Surrogate-model predictions

Ru7B3(0001) [P6_3mc] on top of Ag(111) [Fm-3m] by ML-estimated r2SCAN+rVV10 -> work per unit area to separate the interface into two free surfaces 3.01 J/m2
AgGaS2(101) [I-42d] on top of MgO2H2(0001) [P-3m1] by ML-estimated r2SCAN+rVV10 -> work per unit area to separate the interface into two free surfaces 0.27 J/m2
TaTe4(110) [P4/mcc] on top of AlP(110) [F-43m] by ML-estimated r2SCAN+rVV10 (remark: this method failed a lab check: work of separation) -> work per unit area to separate the interface into two free surfaces 0.59 J/m2
BeAl2O4(100) [Pnma] on top of MgB4(001) [Pnma] by ML-estimated r2SCAN+rVV10 -> work per unit area to separate the interface into two free surfaces 2.77 J/m2